1. GaHf$_{7}$Se$_{24}$Sr$_{8}$ (02-1) surface [P-1]: ML-DFT (r2SCAN) γ$_{surf}$ 0.45 J/m^2
2. Ti3Pt4As4 [I222]: ML-DFT (r2SCAN) ε(0) 25.4
3. La$_{2}$O$_{5}$S$_{2}$Ti$_{2}$ [C2]: ML-hybrid DFT (HSE06) estimated band-gap energy 2.25 eV
4. Pd$_{3}$Sb$_{2}$Sr (001) surface [C2/m]: ML-DFT (PBEsol) γ$_{surf}$ 0.89 J/m^2
5. RbSc(C$_{2}$O$_{4}$)$_{2}$·2H$_{2}$O [P6$_{2}$22]: ML-r2SCAN+rVV10 valence-band hole effective mass 9.6 m_0
6. amorphous Sb24As21P13W42: ML-r2SCAN+rVV10 (remark: a learned potential made the glass) Young's modulus of elasticity 90 GPa
7. Mg$_{34}$Pt$_{4}$Sc$_{2}$Zn$_{17}$ [I422]: ML-DFT (r2SCAN) estimated band-gap energy 0.00 eV
8. GaN–a-B$_{0.7}$Dy$_{0.3}$O$_{1.5}$ interface: ML-r2SCAN with hybrid band edges (remark: a learned potential made the glass; this method failed a lab check; 4f levels left out) conduction band offset (CBO, the insulator relative to the semiconductor) 3.42 eV
9. CaF$_{5}$Mn [C2/c]: ML-r2SCAN+U and HSE06 ε(0) 5.98
10. Cs2Rb6I2N6Cl7 [Pmmm]: ML-DFT (r2SCAN) isotope-pure κ$_{ph}$ at room temperature, averaged over directions (BTE, r2SCAN) 0.50 W/m-K
11. Cmcm Sr2Ta2O7(010) on P42/mnm SnO2(110): ML-r2SCAN+rVV10 (remark: this method failed a lab check) work of separation W$_{sep}$ 0.66 J/m^2
12. Ir [Fm-3m], dilute Mn solute: ML-DFT (r2SCAN) heat of solution ΔH$_{sol}$ from the pure element -0.92 eV
13. cubic Pd (100) grown on orthorhombic Ni$_{2}$Si (100): ML-r2SCAN+rVV10 (remark: this method failed a lab check) work of separation W$_{sep}$ 4.09 J/m^2
14. InLa$_{2}$Pt [Cm]: ML-r2SCAN+rVV10 shear elastic modulus 17.8 GPa
15. H-terminated diamond (110) covered by CoGa: ML-DFT (r2SCAN) specific interface energy γ$_{i}$ 0.26 J/m^2
16. strontium hexafluoroplumbate [R-3]: ML-DFT (r2SCAN) clamped-ion dielectric permittivity ε(∞) 2.15